Estimates, from a fitted model

Columns: ML-estimated Young modulus [GPa]; ML-estimated mean atomic volume [Å³/atom]; ML-estimated Debye temperature [K]
NaFe0.97Ni0.03P = 87 16.66 368
Au2Hf = 134 18.02 214
Dy5Ba5Al12Fe4Si6 = 110 21.5 329
ScRh3B0.66Ge0.34 = 238 13.90 382
Bi1.98Ho0.02O3 = 76 16.57 230
Ti0.99V0.01 = 120 17.61 406
Sc1.66Yb0.34Ge2O7 = 176 12.32 536
Al0.1Ga1.9O3 = 223 10.43 565